Estimates, from a fitted model

# ML-estimated band gap energy [eV]
Li2ZrCl2(SeS3)2 (space group Cmce, #64), 1.95
B2V4O13, 2.59
ZnO0.87S0.13, 2.89
Al1.4Ga0.6Ti2Se7, 0.86
Ba2HgS3 (space group Pnma, #62), 2.44
Al0.9Ga0.1As0.89Sb0.11, 1.89
HgCdGeS4, 2.48
Ba0.2Mg0.8BrF (space group P4/nmm, #129), 6.66
SnN (space group C2/m, #12), 1.05
AlTi4O8, 0.62
NaSm(AsS3)2, 2.04
Pt0.97S1.7Se0.3, 0.87
BaAg2GeSe3O, 1.75
Cd2TiO3F2, 3.51
Sr3Al2Se6, 3.06
CsZnBr3, 5.10